amorphous Al13.4Hf13Zr5.8Sc4O63.8 by ML-r2SCAN meta-GGA (remark: a learned potential made the glass) -> static k value 16.3